Machine-learning estimates.

[ML-r2SCAN meta-GGA] Ti19SiAs7C12 (No. 129): vibrational free energy (1000 K) = -216 meV/atom